Crystal, Space group, System, Method, VBM depth below vacuum [eV]
Ca2VN3, Cmc21, (100) facet, ML-r2SCAN meta-GGA, 2.9
Mg15MnS16, Im-3m, (111) facet, ML-r2SCAN meta-GGA, 5.2